Learned estimates of DFT results for known or invented materials (not calculations):

[ML-r²SCAN+rVV10] Ca2SiTe2S2 (P21/m), absolute temperature 300 K: four phonon percent of heat carrying phonons scattering = 17.3
[ML-r2SCAN] AlGe2N3 (Pca21), absolute temperature 300 K: four phonon percent of heat carrying phonons scattering = 2.45
[ML-r2SCAN] Sr2Cu2TeS5 (C2/m), absolute temperature 300 K: four phonon percent of heat carrying phonons scattering = 14.1
[ML-r2SCAN] strontium yttrium niobate (Sr2YNbO6) (Pn-3), absolute temperature 300 K: four phonon percent of heat carrying phonons scattering = 18.5
[ML-r2SCAN] Ba3Ca2Ge5N10 (Pna21), absolute temperature 300 K: four phonon percent of heat carrying phonons scattering = 10.0
[ML-r2SCAN] GdB2O4(OH) (P31), absolute temperature 300 K: four phonon percent of heat carrying phonons scattering = 11.6
[ML-r2SCAN] AlGaSnO5 (Cmcm), absolute temperature 300 K: four phonon percent of heat carrying phonons scattering = 6.5
[ML-r2SCAN] Mg8B5N10Br (Imma), absolute temperature 300 K: four phonon percent of heat carrying phonons scattering = 10.7
[ML-r²SCAN+U] CaVCr5O15 (P-1), absolute temperature 300 K: four phonon percent of heat carrying phonons scattering = 20.1
[ML-r²SCAN+rVV10] Ga7S10 (R32), absolute temperature 300 K: four phonon percent of heat carrying phonons scattering = 8.5
[ML-r2SCAN] CaZn2Ge2O7 (Cmcm), at 300 K: four phonon percent of heat carrying phonons scattering = 16.6
[ML-r²SCAN+rVV10] MnBi2Te2S3 (Pmna), absolute temperature 300 K: four phonon percent of heat carrying phonons scattering = 10.1
[ML-r2SCAN] BaCaU2O8 (P1), absolute temperature 300 K: four phonon percent of heat carrying phonons scattering = 8.8
[ML-r2SCAN] zinc thiochromite (ZnCr2S4) (Fd-3m), absolute temperature 300 K: four phonon percent of heat carrying phonons scattering = 4.89
[ML-r²SCAN+U] SrMnWO6 (P312), absolute temperature 300 K: four phonon percent of heat carrying phonons scattering = 6.0
[ML-r²SCAN+rVV10] FrTbSnS4 (P212121), at 300 K: four phonon percent of heat carrying phonons scattering = 11.1
[ML-r²SCAN+rVV10] AgCoCdGeSe4 (I-4), absolute temperature 300 K: four phonon percent of heat carrying phonons scattering = 22.9
[ML-r2SCAN] Sr3CaTcO6 (R-3c), absolute temperature 300 K: four phonon percent of heat carrying phonons scattering = 4.67
[ML-r²SCAN+U] Hg2(NO4)Cl (P21/m), absolute temperature 300 K: four phonon percent of heat carrying phonons scattering = 29.6
[ML-r²SCAN+U] Mn4Sb2O9 (P-3c1), at 300 K: four phonon percent of heat carrying phonons scattering = 6.5
[ML-r²SCAN+rVV10] plumbous oxide (PbO) (Pnma), absolute temperature 300 K: four phonon percent of heat carrying phonons scattering = 11.8
[ML-r2SCAN] zinc tin diphosphide (ZnSnP2) (I-42d), absolute temperature 300 K: four phonon percent of heat carrying phonons scattering = 12.9
[ML-r2SCAN] SrMgIn4O8 (R3m), absolute temperature 300 K: four phonon percent of heat carrying phonons scattering = 4.94
[ML-r2SCAN] CsTiO(AsO4) (Amm2), absolute temperature 300 K: four phonon percent of heat carrying phonons scattering = 16.1
[ML-r2SCAN] ZrBe4Zn3SiO11 (P-1), at 300 K: four phonon percent of heat carrying phonons scattering = 5.47
[ML-r²SCAN+rVV10] NaAl5P4Te2 (I-4m2), absolute temperature 300 K: four phonon percent of heat carrying phonons scattering = 13.9
[ML-r2SCAN] Rb2Pt3S4 (Fddd), absolute temperature 300 K: four phonon percent of heat carrying phonons scattering = 17.5
[ML-r2SCAN] In3BeCrSe7 (P63), absolute temperature 300 K: four phonon percent of heat carrying phonons scattering = 7.1
[ML-r2SCAN] Mg3CdTe4 (Pmn21), absolute temperature 300 K: four phonon percent of heat carrying phonons scattering = 19.7
[ML-r2SCAN] Zn2MgF6 (Pnnm), absolute temperature 300 K: four phonon percent of heat carrying phonons scattering = 7.9
[ML-r²SCAN+U] LiMn2O4 (P2/m), at 300 K: four phonon percent of heat carrying phonons scattering = 13.1
[ML-r2SCAN] Bi2Zr4O11 (C2/c), absolute temperature 300 K: four phonon percent of heat carrying phonons scattering = 12.3